Formula; Symmetry; Case; Method; Remark; Result
La2TiNiN; P4/mmm; -; ML-r2SCAN meta-GGA; -; bulk modulus 92 GPa
Ag2ZnSiSe4; Pc; -; ML-r2SCAN+rVV10 and r2SCAN; -; maximum longitudinal piezoelectric modulus e 0.26 C/m²
Ba3BPS7; Pnma; -; ML-r2SCAN+rVV10 and r2SCAN; -; maximum polar LO phonon wavenumber 870 cm⁻¹
Y2Co2Au; P4/mbm; -; ML-r2SCAN meta-GGA; -; volume-normalized absorption cross section of a small nanosphere in water (700–1350 nm) 4.65 μm²/μm³
Mg4FeAg; P4/mmm; -; ML-r2SCAN meta-GGA; -; elastic modulus c66 42.5 GPa
Pa-3 PtP2(100) on Pm-3m TlCl(110); -; -; ML-r2SCAN+rVV10; -; interface dipole potential step ΔV 1.12 eV
Ho3RhO6; Cmc21; -; ML-r2SCAN meta-GGA; -; hole polaron binding energy 280 meV
NdMn2; P63/mmc; -; ML-r2SCAN meta-GGA; -; θ_Debye 276 K
InLiO2; R-3m; niobium incorporated on the indium sublattice (Nb_In); ML-r2SCAN, against HSE06's band edges; -; trap depth of the deepest defect level, relative to the nearest band edge 1.07 eV
Ta2AgAu; I4/mmm; -; ML-r2SCAN meta-GGA; -; absorptive part ε2 of the interband dielectric function averaged from 800 to 2500 nm 33.4
CaLaAs2P2Rh4; P4/mmm; -; ML-r2SCAN meta-GGA; -; reflectivity for light of wavelength 650 nm 48.5 %
La2O2AtBr; P63mc; -; ML-r2SCAN shifted to the HSE06 gap with spin–orbit coupling; -; real part of the refractive index at 589 nm with the electric field perpendicular to c 2.22
Sc2CoNiPd; Imm2; -; ML-r2SCAN meta-GGA; -; ΘCW 189 K
Sc5Rh2Al4; Pbam; neutral vacancy on the scandium sublattice (V_Sc); ML-r2SCAN meta-GGA; -; M_tot(with vacancy) − M_tot(pristine) 0.003 μB
K2NpMoO6; Fm-3m; -; ML-r2SCAN meta-GGA; -; width of the widest forbidden frequency range between phonon bands 99 cm⁻¹
Al4As3P; P-43m; mercury incorporated on the aluminum sublattice (Hg_Al); ML-r2SCAN, against HSE06's band edges; -; trap depth of the deepest defect level, relative to the nearest band edge 0.419 eV
ReMnCo2O6; R3; -; ML-r2SCAN+U and HSE06; -; maximum longitudinal piezoelectric voltage coefficient 46 mV m/N
AgAuF4 (110) [I4/mcm] on top of InP (111)B [F-43m]; -; -; ML-r2SCAN+rVV10; -; shortest nearest-neighbor distance across the interface 1.97 angstrom
Cs2CeF6; Fm-3m; -; ML-r2SCAN+U+rVV10 and HSE06; -; sub-bandgap reflectance 0.0363
melt-quenched amorphous Sc0.39Al0.33Hf0.28O0.656N0.656; -; -; ML-r2SCAN+rVV10; a learned potential made the glass; avg. bond length 2.056 angstrom
LaRh2Ga5; Immm; -; ML-r2SCAN meta-GGA; -; D(EF) with spin-orbit interaction 0.408 per eV per atom
RbGeH2; P1; -; ML-r2SCAN with spin–orbit coupling; -; r2SCAN-calculated gap including spin-orbit effects 2.14 eV
Ba3SrSb2O9; P-3m1; -; ML-r2SCAN meta-GGA; -; effective mass of holes in the a–b plane 2.30 m0
Ga2TeS2; Cc; T/K = 300; ML-r2SCAN+rVV10; -; κ-weighted median phonon speed 2.00 km s⁻¹